Neural-network predictions for materials that may not exist (not simulated directly):

compound, space group, theory, result
PtW₂O₂Se₃, I4/mmm, ML-DFT-r2SCAN, estimated band gap 0.00 eV
FeAgAl₂, P4/nmm, ML-DFT-r2SCAN, plasma frequency 4.43 eV